Neural-network predictions for possibly hypothetical materials:

formula  space group  case  theory  result
Y$_3$Cd$_4$Si$_4$  Immm  (121) slab  an ML model of the study of adsorption in HSE06 (starting from r²SCAN's structures)  adsorption energy E$_{ads}$ of CO calculated with the HSE06 hybrid functional -0.8 eV
Sr3MgSi2O8  C2/c  (110) surface  ML-DFT (r2SCAN)  CO adsorption energy (r2SCAN) -0.6 eV
GdRhZn  Pnma  (011) slab  an ML model of the study of adsorption in HSE06 (starting from r²SCAN's structures)  hybrid-DFT (HSE06) adsorption energy for *O -1.5 eV
Y$_2$Cu$_2$Te  P-6m2  (0001) slab  an ML model of the study of adsorption in HSE06+D4 (starting from r²SCAN's structures)  Cl* adsorption energy ΔE$_{ads}$ (hybrid DFT, HSE06+D4) -2.8 eV
Nb$_6$Mo$_6$C$_5$N$_5$  R3m  (11-20) slab  an ML model of the study of adsorption in HSE06 (starting from r²SCAN's structures)  adsorption energy E$_{ads}$ of CO calculated with the HSE06 hybrid functional -2.3 eV
MnFe$_3$P$_2$  Pm  (001) slab  ML-DFT (r2SCAN)  HCOO adsorption energy (r2SCAN) -2.2 eV
Y$_4$MgSi$_3$  I4/mcm  (111) slab  ML-RPBE  DFT (RPBE) adsorption energy for N* -1.9 eV
BaGa$_2$O$_2$  I4/mmm  (001) slab  ML-RPBE  DFT (RPBE) adsorption energy for O* 0.1 eV
CsYS$_3$  P2$_1$/c  (100) slab  ML-DFT (r2SCAN)  NH$_3$ adsorption energy (r2SCAN) -0.7 eV
monoclinic NdCo2Al  C2/m  (201)-oriented surface  ML-DFT (r2SCAN)  NH$_3$ adsorption energy (r2SCAN) -0.9 eV
ScRu2  P63/mmc  (0001) surface  ML-RPBE  DFT (RPBE) adsorption energy for N* -0.9 eV
Ga$_9$Si$_2$BiAs$_6$  P-1  (01-1) slab  ML-RPBE  DFT (RPBE) adsorption energy for H* -0.1 eV
Y$_2$ZrBeB$_5$  P-6m2  (0001) slab  an ML model of the study of adsorption in HSE06 (starting from r²SCAN's structures)  hybrid-DFT (HSE06) adsorption energy for *H -1.3 eV
Cs$_9$Gd$_2$As$_6$F$_{33}$  P2$_1$  (100) slab  an ML model of the study of adsorption in HSE06+D4 (starting from r²SCAN's structures)  CO adsorption energy (HSE06+D4) -0.3 eV
ZrB  Cmcm  (111) slab  ML-DFT (r2SCAN)  energy of hydrogen adsorption with the regularized-restored SCAN (r²SCAN) functional -1.1 eV
CO$_3$  R-3c  (11-20) slab  ML-DFT (r2SCAN)  energy of hydrogen adsorption with the regularized-restored SCAN (r²SCAN) functional 0.3 eV